LaLuAl₁₅Si₃Sb₂ (space group #44)
functional: ML-r2SCAN
modulus of rigidity: 36.5 GPa

Li₈Ti₄O₁₁ (space group #1)
functional: ML-r²SCAN+U
modulus of rigidity: 79 GPa

Zr₆VRh₂ (space group #12)
functional: ML-r2SCAN
modulus of rigidity: 43.5 GPa

Zn₄PTe₂Br (space group #121)
functional: ML-r2SCAN
modulus of rigidity: 23.7 GPa

Sc₂Te₃ (scandium(III) telluride) (space group #156)
functional: ML-r²SCAN+rVV10
modulus of rigidity: 19.4 GPa

B₂O₃ (boron trioxide) (space group #44)
functional: ML-r2SCAN
modulus of rigidity: 158 GPa

YTaRu2Os2Au2 (space group C2/m)
functional: ML-r2SCAN
modulus of rigidity: 76 GPa

RbRe₃As₂ (space group #12)
functional: ML-r2SCAN
modulus of rigidity: 29.5 GPa